* RhC2O13P3 (P321): ML-r2SCAN shifted to the HSE06 gap 589 nm absorption coefficient due to k-conserving transitions 0.0 per μm
* Cu5SbP6O24 (P1): ML-r2SCAN+U shifted to the HSE06 gap 589 nm absorption coefficient due to k-conserving transitions 11.7 per μm
* Sr2Cs3Br2Cl5 (I4/mmm): ML-r2SCAN+rVV10 shifted to the HSE06 gap 589 nm absorption coefficient due to k-conserving transitions 0.0 per μm
* P8H8Cl2F2 (P21/c): ML-r2SCAN+rVV10 shifted to the HSE06 gap 589 nm absorption coefficient due to k-conserving transitions 0.0 per μm
* Sr3Na2P4 (P21/c): ML-r2SCAN+rVV10 shifted to the HSE06 gap 589 nm absorption coefficient due to k-conserving transitions 3.5 per μm
* CaAgScSeS2 (Cmcm): ML-r2SCAN shifted to the HSE06 gap 589 nm absorption coefficient due to k-conserving transitions 0.2 per μm
* AcH2Br (C2221): ML-r2SCAN+rVV10 shifted to the HSE06 gap 589 nm absorption coefficient due to k-conserving transitions 0.0 per μm
* TlSnF6 (C2/m): ML-r2SCAN+U shifted to the HSE06 gap 589 nm absorption coefficient due to k-conserving transitions 0.0 per μm
* AuKH (Cmmm): ML-r2SCAN+rVV10 shifted to the HSE06 gap 589 nm absorption coefficient due to k-conserving transitions 3.5 per μm
* HgCs2SeBr6 (I4/mmm): ML-r2SCAN+rVV10 shifted to the HSE06 gap 589 nm absorption coefficient due to k-conserving transitions 10.4 per μm
* C24H22Cl2I4O6 (Cm): ML-r2SCAN+rVV10 shifted to the HSE06 gap 589 nm absorption coefficient due to k-conserving transitions 0.0 per μm
* CrBaO3 (P-1): ML-r2SCAN+U shifted to the HSE06 gap 589 nm absorption coefficient due to k-conserving transitions 0.0 per μm
* AgKGeF6 (P21/m): ML-r2SCAN shifted to the HSE06 gap 589 nm absorption coefficient due to k-conserving transitions 0.0 per μm
* Rb2SeBr6 (Fm-3m): ML-r2SCAN+rVV10 shifted to the HSE06 gap 589 nm absorption coefficient due to k-conserving transitions 0.0 per μm
* CuRb5Sb2 (R-3m): ML-r2SCAN shifted to the HSE06 gap with spin–orbit coupling 589 nm absorption coefficient due to k-conserving transitions 8.6 per μm
* Mg4Mn5W3O18 (P1): ML-r2SCAN+U shifted to the HSE06 gap 589 nm absorption coefficient due to k-conserving transitions 0.0 per μm
* Rb3Ce3Bi3S8O4 (P1): ML-r2SCAN+rVV10 shifted to the HSE06 gap 589 nm absorption coefficient due to k-conserving transitions 9.4 per μm
* CsMoO2(PO4) (Fddd): ML-r2SCAN shifted to the HSE06 gap 589 nm absorption coefficient due to k-conserving transitions 0.0 per μm
* C19H20Te4 (P1): ML-r2SCAN+rVV10 shifted to the HSE06 gap 589 nm absorption coefficient due to k-conserving transitions 0.6 per μm
* Fr4Cd3Ga2ICl11 (Cmmm): ML-r2SCAN+rVV10 shifted to the HSE06 gap 589 nm absorption coefficient due to k-conserving transitions 0.0 per μm
* PaHTe2 (R3m): ML-r2SCAN+rVV10 shifted to the HSE06 gap 589 nm absorption coefficient due to k-conserving transitions 14.0 per μm
* Pb3Mo2Tc4O6F24 (C2221): ML-r2SCAN+rVV10 shifted to the HSE06 gap 589 nm absorption coefficient due to k-conserving transitions 0.0 per μm
* C8H12ZrN8S4 (P21/c): ML-r2SCAN+rVV10 shifted to the HSE06 gap 589 nm absorption coefficient due to k-conserving transitions 0.0 per μm
* C14H14ClNO5 (P21): ML-r2SCAN+rVV10 shifted to the HSE06 gap 589 nm absorption coefficient due to k-conserving transitions 0.0 per μm